Surrogate-model predictions

{"formula": "cubic Cu(110)/orthorhombic YGe3(021)", "xc": "ML-r2SCAN+rVV10", "work of separation W_sep [J/m2]": 2.6}